Mg2InCr3S8 (space group R-3m) (at T = 300 K) was studied in ML-r²SCAN, where its four-phonon share of heat-carrying phonon scattering in per cent equals 4.93.